Estimates, from a fitted model

Columns: ML-estimated band gap energy [electronvolts]; ML-estimated enthalpy of formation ΔH_f [eV/atom]; ML-estimated melting point [K]; ML-estimated hardness [GPa]; ML-estimated low-frequency dielectric constant
CsF₀.₇Cl₀.₃ 8.33 -2.68 884 0.372 7.3
As₁₀Sn₄Ti₂Zn₃ 0.60 -0.33 992 4.15 23.6
Ho₂S₅Zr 1.54 -2.13 1849 4.14 24.4
BrO₉V₂Y₂ 3.16 -2.84 1645 5.7 11.3
Be₂.₈₈Cd₀.₁₂N₂ 3.66 -1.16 1940 17.9 10.0
Sb₀.₈₄Bi₀.₁₆SeI 1.49 -0.29 724 0.72 50
CeDy₀.₀₄Tm₀.₉₆S₃ 1.30 -2.38 1938 3.33 19.4
Ag₄CaNd₂O₆ 2.53 -1.99 1491 4.32 14.3
Fe₂HgO₄ 1.73 -1.34 1387 5.4 15.9
O₂₄Rb₉Sb₁₃ 2.98 -1.64 935 1.76 9.5
Na₂Hf₀.₀₂Zr₀.₉₈TeO₆ 3.63 -2.33 1815 7.3 23.4
Fe1.02Te0.77S0.23 0.55 -0.24 1227 2.08 17.1
Ga₀.₉₇In₀.₀₃PSeS₃ 2.96 -0.55 955 2.88 8.2
O₅RbTiV 2.46 -2.77 1376 4.72 18.5
Na₀.₅Ge₀.₉₉Sn₀.₀₁Pb₁.₇₅S₄ 2.04 -0.59 1015 1.28 35.1
Eu₀.₈Dy₀.₂TaNO₂ 1.41 -2.69 2204 12.2 39.6
Li₂Cd₀.₉₂Zn₀.₀₈SnS₄ 2.90 -1.00 1181 1.96 7.8
FKO₄SZn 6.66 -2.08 982 2.63 7.0
Li0.19H0.81BiSe2 0.80 -0.31 821 1.12 49.9
orthorhombic N₁₂H₁₄S₀.₈₅O₀.₁₅ (P2₁2₁2₁) 3.87 0.08 346 0.82 4.55
Ag₃Ge₂K₂NaSe₇ 1.99 -0.64 866 1.41 10.7
NiAs₀.₀₈P₀.₉₂S₃ 1.63 -0.43 1070 3.29 9.2
B₄Se₇Sn 2.30 -0.28 998 4.00 14.5
Y₂CoSe₀.₀₅S₀.₉₅O₇ 3.46 -2.70 1499 6.2 10.1
Te₃Y₂ 1.15 -1.61 1798 2.13 16.8
BaCa₄N₃NbS₃ 2.30 -1.71 1766 4.81 15.3
Rb₂CdSnTe₃.₈₈Se₀.₁₂ 1.30 -0.74 967 0.88 10.5
CdNa₂O₇Sb₂ 3.39 -1.76 1451 3.05 11.1
I₂O 1.36 -0.15 479 1.42 8.9
Cd0.94Zn0.06Te 1.54 -0.51 1278 0.69 10.2
Cd₀.₂Ni₀.₈O 2.88 -1.25 1861 5.9 13.2
AgNaS₄Sb₂ 1.82 -0.47 795 0.88 31.7